Q: What does an ML model of a learned potential give for amorphous As24Ga6Si3Se67?
A: The density is 4.2 g/cm³.

Q: What does ML-r²SCAN give for Cu4GaW (No. 216)?
A: The shear modulus is 73 GPa.

Q: What does ML-r²SCAN give for amorphous 28.2Ta2O5–35.9TiO2–35.9ZrO2 (mol%) (remark: a learned potential made the glass)?
A: The static dielectric constant is 22.

Q: What does ML-r2SCAN+rVV10 give for amorphous 58.2SiO2–26.2Al2O3–8.5B2O3–7.1Na2O (mol%) (remark: a learned potential made the glass)?
A: The formation energy is -3.0 eV/atom.

Task: estimate the ML-r2SCAN+rVV10 result for the (010) Al2Se3 surface (No. 9).
Answer: ionization energy 6.0 eV

Q: What does ML-r2SCAN+rVV10 with HSE06 band edges give for the Hf(10-10)/SnS2 monolayer junction (remark: this method failed a lab check)?
A: The electron barrier is 0.8 eV.

Task: estimate the ML-r2SCAN+rVV10 with HSE06 band edges result for the TaC(100)/HfSe2 monolayer junction (remark: this method failed a lab check).
Answer: electron barrier 0.2 eV

Task: estimate the ML-r²SCAN result for La2PdPt2 (No. 71).
Answer: phonon-limited resistivity at 300 K 35 μΩ cm

Task: estimate the ML-BEEF-vdW, on RPBE's structures result for the (001) BiC4Mo6 surface (No. 63).
Answer: adsorption energy of H by BEEF-vdW -0.6 eV

Task: estimate the ML-PBEsol result for Fe9Si7 (I-42m).
Answer: shear modulus 117 GPa

Q: What does ML-r2SCAN+rVV10 give for Ga3Bi9SbTe21 (Cm)?
A: The formation energy is -0.2 eV/atom.

Task: estimate the ML-r²SCAN result for K2Na2IrO4 (P21/c).
Answer: estimated band gap 1.1 eV

Task: estimate the ML-r2SCAN+rVV10 with HSE06 band edges result for cubic SmRh(100) deposited on orthorhombic SrSnO3(010), lattice match 2 (remark: this method failed a lab check; 4f levels left out).
Answer: electron barrier 0.0 eV

Q: What does ML-r²SCAN give for a neutral missing Cu atom in CuGePSi (No. 31) (Cu-rich)?
A: The formation energy is 0.9 eV.

Task: estimate the ML-r²SCAN result for La3NiSi3Ge2 (P-62m).
Answer: plasma frequency 3.0 eV

Q: What does ML-HSE06 + spin-orbit coupling give for the InGaAs (In fraction 0.125)–Sn heterointerface on a (001) Si substrate (remark: this method failed a lab check)?
A: The hole barrier from the first layer into the second is -0.6 eV.

Task: estimate the ML-HSE06 on a learned potential's paths result for migration of the O vacancy in O6Sr2UZn (No. 225) (ion charge: -2, path: the easiest).
Answer: migration barrier 0.5 eV

Task: estimate the ML-r2SCAN+rVV10 with HSE06 band edges result for Bi on the Mg site in Bi2Ca2Mg (No. 72) (remark: further charges may be stable).
Answer: transition level above valence band (+1/0) 0.3 eV

Q: What does ML-r²SCAN give for a dilute Cr solute in Cu (Fm-3m)?
A: The heat of solution from its element is 0.6 eV.

Q: What does ML-HSE06 give for Al2Hf2NbO12Ta (No. 163)?
A: The electronic permittivity is 4.4.

Task: estimate the ML-r2SCAN+rVV10 result for amorphous Al58Co14H28 (density 2.144 g/cm³) (remark: a learned potential made the glass).
Answer: Young's modulus 109 GPa

Q: What does ML-r2SCAN+rVV10 give for amorphous 35.1La2O3–64.9SiO2 (mol%) (remark: a learned potential made the glass)?
A: The formation energy is -3.5 eV/atom.

Task: estimate the ML-HSE06 + spin-orbit coupling result for the InGaSb (In fraction 0.1875)–In0.125Al0.3125Ga0.5625As heterointerface on a (001) GaSb substrate (remark: this method failed a lab check).
Answer: hole barrier from the first layer into the second 0.5 eV

Q: What does ML-r²SCAN give for the (10-12) NO2Ta2 surface (No. 147)?
A: The surface energy is 1.5 J/m2.